Crystal; Symmetry; Case; Method; Remark; Result
BaZrO3/BaTiO3 heterojunction grown on KSbO3(001); -; -; an ML model of a dielectric-dependent hybrid + spin-orbit coupling; this method failed a lab check; barrier height for holes going from BaZrO3 to BaTiO3 -0.59 eV
InAl2N3; Cc; one aluminum and one indium atom with their lattice sites swapped, charge: 0; ML-r2SCAN; -; energy cost of swapping two nearby atoms 0.13 eV
SnGeS4; I-4; calculated at 300 K; ML-r2SCAN; -; isotopically pure lattice thermal conductivity 4.0 W/m-K
Ta4W2Al3C3 (011); C2/c; -; ML-r2SCAN; -; workfunction 4.06 eV
InAs0.1875P0.8125/Zn0.5Cd0.5Se on InP(110); -; -; ML-HSE06 + spin-orbit coupling; this method failed a lab check; barrier height for holes going from InAs0.1875P0.8125 to Zn0.5Cd0.5Se 0.57 eV
Os5Si4; P31; -; ML-r2SCAN; -; K_0 261 GPa
HfSe2 monolayer in contact with Ta2Se; -; -; ML-r2SCAN+rVV10 with HSE06 band edges; this method failed a lab check; Schottky barrier height for electrons 0.18 eV
glassy 89SiO2·11TiO2; -; -; ML-r2SCAN; a learned potential made the glass; static dielectric constant ε_0 4.30
TbIrSeS2; Pnma; -; ML-HSE06+D3; -; high-frequency dielectric constant ε_∞ 10.9
LiMn2N3 (111); Cmc21; -; ML-r2SCAN; -; surface formation energy 1.15 J m-2
CuInSe2 (101)/KI (100), fit 2; -; -; ML-r2SCAN+rVV10 with HSE06 band edges; -; barrier height for holes going from CuInSe2 to KI 1.19 eV
Lu2CdSe4; Pnma; neutral vacancy on the selenium sublattice, Se-rich limit; ML-r2SCAN; -; energy of formation 3.22 eV